Neural-network predictions for materials that may not exist (not simulated directly)

According to ML-r2SCAN+U and HSE06, CuO$_{13}$Se$_2$Sr$_2$Yb$_2$ (space group No. 9) has a total (electronic + ionic) dielectric constant of 12.3.
At the ML-r2SCAN meta-GGA level, strontium cyanamide (SrCN$_2$) (space group No. 166) shows a total (electronic + ionic) dielectric constant of 7.3.
According to ML-r2SCAN meta-GGA, CsTcO4 (space group Cmc21) has a total (electronic + ionic) dielectric constant of 5.56.
At the ML-HSE06 hybrid DFT level, BBa$_2$Ce$_3$N$_3$O$_5$ (space group No. 146) shows a total (electronic + ionic) dielectric constant of 27.4.
At the ML-r2SCAN and r2SCAN+rVV10 level, francium gadolinium zinc selenide (FrGdZnSe$_3$) (space group No. 63) shows a total (electronic + ionic) dielectric constant of 10.8.
According to ML-r2SCAN and r2SCAN+rVV10, cesium thulium cadmium sulfide (CsTmCdS$_3$) (space group No. 63) has a total (electronic + ionic) dielectric constant of 10.8.
At the ML-r2SCAN meta-GGA level, Ca3ZnO4 (space group Cm) shows a total (electronic + ionic) dielectric constant of 8.9.
According to ML-r2SCAN and r2SCAN+rVV10, AlSbTe$_3$ (space group No. 36) has a total (electronic + ionic) dielectric constant of 22.5.
According to ML-r2SCAN+rVV10, La$_2$P$_6$SnSrZn$_3$ (space group No. 2) has a total (electronic + ionic) dielectric constant of 21.6.
According to ML-r2SCAN and r2SCAN+rVV10, InSSeY (space group No. 160) has a total (electronic + ionic) dielectric constant of 30.9.
According to ML-r2SCAN meta-GGA, As$_4$BeCdSi$_2$ (space group No. 82) has a total (electronic + ionic) dielectric constant of 12.3.
According to ML-PBEsol+U, Ca2FeOsO6 (space group Cmc21) has a total (electronic + ionic) dielectric constant of 26.9.
At the ML-r2SCAN+U and HSE06 level, strontium manganese fluoride (SrMn$_2$F$_6$) (space group No. 162) shows a total (electronic + ionic) dielectric constant of 7.2.
According to ML-HSEsol, AuIn$_3$Mg$_2$Pd$_2$Ti$_3$ (space group No. 44) has a total (electronic + ionic) dielectric constant of 29.1.
At the ML-r2SCANh level, BeZnSi2Sb4 (space group I-4) shows a total (electronic + ionic) dielectric constant of 12.8.
At the ML-r2SCAN and r2SCAN+rVV10 level, Ba$_4$GePu$_2$S$_{16}$Te (space group No. 2) shows a total (electronic + ionic) dielectric constant of 12.7.